Estimates for ideal, clean interfaces

Q: What does surrogate r²SCAN+rVV10 give for MoS2(0001) [P63/mmc] with a MgPSe3(0001) [R-3] overlayer?
A: The work of separation is 0.3 J/m².

Q: What does surrogate r²SCAN+rVV10 give for FeNi(100) [P4/mmm] with a LiGa(111) [Fd-3m] overlayer?
A: The work of separation is 2.4 J/m².

Task: estimate the surrogate r²SCAN+rVV10 result for V2AlC(10-10) [P63/mmc] with an Y5Ge3(10-10) [P63/mcm] overlayer.
Answer: work of separation 2 J/m²

Task: estimate the surrogate r²SCAN+rVV10 result for Pd(111)/Sn-terminated CaSnO3(010) (orthorhombic perovskite type) (remark: this method failed a lab check: a work of adhesion's change between two substrates).
Answer: work of separation 1.9 J/m²

Q: What does surrogate r²SCAN+rVV10 give for Ca(111)/Mo2C(110) (ζ-Fe2N type) (remark: this method has passed no lab check, and failed one on pairs that react)?
A: The work of separation is 2.5 J/m².

Task: estimate the surrogate r²SCAN+rVV10 result for Ir(100) [Fm-3m] with a HoHg(111) [Pm-3m] overlayer.
Answer: work of separation 4.4 J/m²

Q: What does surrogate r²SCAN+rVV10 give for TeO3(0001) [R-3c] with a FeAl3Si2(110) [Pbcn] overlayer (remark: this method failed a lab check: work of separation)?
A: The work of separation is 5.5 J/m².

Task: estimate the surrogate r²SCAN+rVV10 result for AlB2(10-12) [P6/mmm] with a Fe(100) [Im-3m] overlayer.
Answer: work of separation 3.8 J/m²

Task: estimate the surrogate r²SCAN+rVV10 result for R-3 ZnPtF6(01-12) on P3121 GeO2(10-10).
Answer: work of separation 1.9 J/m²

Q: What does surrogate r²SCAN+rVV10 give for HfB12(111) [Fm-3m] with a Ti3AlC(111) [Pm-3m] overlayer?
A: The work of separation is 7.3 J/m².

Q: What does surrogate r²SCAN+rVV10 give for Pn-3m Cu2O(110) on Pm-3m SrZrO3(110)?
A: The work of separation is 1.8 J/m².

Q: What does surrogate r²SCAN+rVV10 give for PdGe(111) [Pnma] with a NbB2(0001) [P6/mmm] overlayer?
A: The work of separation is 4.1 J/m².

Task: estimate the surrogate r²SCAN+rVV10 result for PdCoO2(01-12) [R-3m] with a Ti8C5(01-15) [R-3m] overlayer.
Answer: work of separation 3.2 J/m²

Q: What does surrogate r²SCAN+rVV10 give for Cmc21 MoP2(010) on I4/mcm Fe2B(101)?
A: The work of separation is 3 J/m².

Task: estimate the surrogate r²SCAN+rVV10 result for Mo3B2(100) [P4/mbm] with a Rh(100) [Fm-3m] overlayer.
Answer: work of separation 5.4 J/m²

Task: estimate the surrogate r²SCAN+rVV10 result for HoRh(100) [Pm-3m] with a TiAlN2(001) [P4/mmm] [rock salt (100)] overlayer.
Answer: work of separation 3.3 J/m²

Task: estimate the surrogate r²SCAN+rVV10 result for P63/mmc Na3Sb(10-10) on R-3 CaSnO3(0001).
Answer: work of separation 1 J/m²

Task: estimate the surrogate r²SCAN+rVV10 result for CaAl4O7(100) [C2/c] with a MgB4(001) [Pnma] overlayer.
Answer: work of separation 1.3 J/m²

Q: What does surrogate r²SCAN+rVV10 give for Ba2ZnN2(110) [I4/mmm] with a NiSb(0001) [P63/mmc] overlayer (remark: this method failed a lab check: work of separation)?
A: The work of separation is 1.9 J/m².

Task: estimate the surrogate r²SCAN+rVV10 result for LaInO3(100) [Pnma] with a BaTiO3(010) [Amm2] overlayer.
Answer: work of separation 2.6 J/m²

Q: What does surrogate r²SCAN+rVV10 give for PtGe(001) [Pnma] with a Ta(110) [Im-3m] overlayer?
A: The work of separation is 3.9 J/m².

Task: estimate the surrogate r²SCAN+rVV10 result for Ti2GaN(0001) [P63/mmc] with a NbIr(100) [P4/mmm] overlayer.
Answer: work of separation 5.7 J/m²

Task: estimate the surrogate r²SCAN+rVV10 result for Ga2O3(10-11) [R-3c] with a Nb2Se(100) [C2/m] overlayer (remark: this method failed a lab check: work of separation).
Answer: work of separation 1.6 J/m²

Q: What does surrogate r²SCAN+rVV10 give for Ta4AlC3(0001) [P63/mmc] with a WP2(021) [Cmc21] overlayer?
A: The work of separation is 3.6 J/m².